Approximate values from a learned model for materials that may not exist (not calculations):

We ran ML-r2SCAN+rVV10 on cubic TaIr3(100) grown on cubic zirconia(111) (remark: this method failed a lab check) and found that its work of separation per unit area is 2.26 J m-2.

We ran ML-r2SCAN+rVV10 on hexagonal manganese arsenide (10-10) grown on tetragonal tantalum arsenide (001) (remark: this method failed a lab check) and found that its work of separation per unit area is 3.16 J m-2.

We ran ML-r2SCAN+rVV10 on P63/mmc Li3As(0001) on P-4m2 Ga2AsP(100) [zincblende (110)], fit 2 (remark: this method failed a lab check) and found that its work of separation per unit area is 0.74 J m-2.

When hexagonal zinc(10-10) grown on rhombohedral Y6WO12(01-12) is calculated with ML-r2SCAN+rVV10 (remark: this method failed a lab check), the work of separation per unit area is 1.06 J m-2.

We ran ML-r2SCAN+rVV10 on bcc radium(110) grown on orthorhombic SrCaSi(001) (remark: this method failed a lab check) and found that its work of separation per unit area is 0.74 J m-2.

We ran ML-r2SCAN+rVV10 on cubic hafnium nitride (100) grown on orthorhombic strontium hydride (100) (remark: this method failed a lab check) and found that its work of separation per unit area is 1.34 J m-2.

When hexagonal molybdenum disulfide (0001) grown on orthorhombic calcium zirconate (010) is calculated with ML-r2SCAN+rVV10 (remark: this method failed a lab check), the work of separation per unit area is 0.49 J m-2.

We ran ML-r2SCAN+rVV10 on orthorhombic germanium selenide (100) grown on wolframite-type nickel tungstate (120) (remark: this method failed a lab check) and found that its work of separation per unit area is 0.47 J m-2.

When D03 LaMg3(110) grown on orthorhombic CaAg(111) is calculated with ML-r2SCAN+rVV10 (remark: this method failed a lab check), the work of separation per unit area is 1.52 J m-2.

When cubic lithium telluride (110) grown on rock-salt magnesium oxide (100) is calculated with ML-r2SCAN+rVV10 (remark: this method failed a lab check), the work of separation per unit area is 0.37 J m-2.

When Mn5Si3-type Y5Si3(10-10) grown on bcc sodium(110) is calculated with ML-r2SCAN+rVV10 (remark: this method failed a lab check), the work of separation per unit area is 1.07 J m-2.

When orthorhombic aluminum tetraoxycarbide (110) grown on monoclinic zirconia(11-1) is calculated with ML-r2SCAN+rVV10 (remark: this method failed a lab check), the work of separation per unit area is 1.55 J m-2.

When α-Al(111) grown on rhombohedral AgScO2(01-12) is calculated with ML-r2SCAN+rVV10 (remark: this method failed a lab check), the work of separation per unit area is 1.59 J m-2.

When I4/mmm Ba2ZrO4(001) on P41212 TeO2(100) is calculated with ML-r2SCAN+rVV10 (remark: this method failed a lab check), the work of separation per unit area is 0.96 J m-2.

When monoclinic ditellurium pentoxide (001) grown on trigonal titanium disulfide (0001) is calculated with ML-r2SCAN+rVV10 (remark: this method failed a lab check), the work of separation per unit area is 0.23 J m-2.

When zinc-blende zinc telluride (110) grown on tetragonal potassium tetrachloropalladate(II) (001) is calculated with ML-r2SCAN+rVV10 (remark: this method failed a lab check), the work of separation per unit area is 0.12 J m-2.

When layered antiperovskite Na4OI2(001) grown on cubic calcium oxide (100) is calculated with ML-r2SCAN+rVV10 (remark: this method failed a lab check), the work of separation per unit area is 0.26 J m-2.

We ran ML-r2SCAN+rVV10 on bcc niobium(100) grown on cubic magnesium sulfide (100) (remark: this method failed a lab check) and found that its work of separation per unit area is 1.42 J m-2.

We ran ML-r2SCAN+rVV10 on Cmcm CrB(111) on P63/mmc Ru(0001) (remark: this method failed a lab check) and found that its work of separation per unit area is 5.41 J m-2.

We ran ML-r2SCAN+rVV10 on I4/mmm Hf3Te2(001) on Fm-3m Au(111) (remark: this method failed a lab check) and found that its work of separation per unit area is 0.84 J m-2.

When thortveitite-type lutetium pyrosilicate (010) grown on cubic lithium sulfide (110) is calculated with ML-r2SCAN+rVV10 (remark: this method failed a lab check), the work of separation per unit area is 1.30 J m-2.

We ran ML-r2SCAN+rVV10 on cubic indium arsenide (110) grown on trigonal calcium metaantimonate (10-12) (remark: this method failed a lab check) and found that its work of separation per unit area is 0.81 J m-2.

We ran ML-r2SCAN+rVV10 on zircon-type zirconium silicate (100) grown on cubic indium phosphide (100) (remark: this method failed a lab check) and found that its work of separation per unit area is 0.81 J m-2.

We ran ML-r2SCAN+rVV10 on rhombohedral nickel carbide (10-14) grown on cubic gallium arsenide (110) (remark: this method failed a lab check) and found that its work of separation per unit area is 2.63 J m-2.